Surrogate-model predictions for real and hypothetical materials (not simulated directly).

We ran ML-hybrid DFT (HSE06) on C₁₆H₁₃IN₂O (Cmmm) and found that its estimated SOC-corrected minimum direct gap is 3.3 eV.
When Tl₂NiF₄ (Cmmm) is calculated with ML-r²SCAN shifted to the HSE06 gap, the refractive index along the c axis at 589 nm is 1.9.
When HfIr4Zn2Si (P4/mmm) is calculated with ML-DFT (r2SCAN), the interconnect figure of merit ρλ is 22 ×10⁻¹⁶ Ω m².
When AgInGeS₄ (I4̄) is calculated with ML-DFT (r2SCAN), the maximum clamped-film piezoelectric constant e31,f is 0.31 C/m².
When ZrIrBe₂ (Fm3̄m) is calculated with ML-DFT (r2SCAN), the energy change from FM to the most stable non-FM ordering is 6 meV per magnetic atom.
We ran ML-DFT (r2SCAN) on Er2ZnIrGe4 (P2/m) and found that its modulus of elasticity is 126 GPa.
We ran ML-DFT (r2SCAN) on Ba₂Sr₄Mg₆Nb₃Zn₃ (Cm) and found that its resistivity–mean free path product along the best axis is 25 ×10⁻¹⁶ Ω m².
We ran ML-DFT (r2SCAN) on Tl₂WO₆ (P3m1) and found that its ρ_calc is 9 g/cm3.